1. ordered WS0.5Se1.5 (P3m1, #156): ML-r2SCAN+rVV10 and r2SCAN polaron mass for holes 0.83 mₑ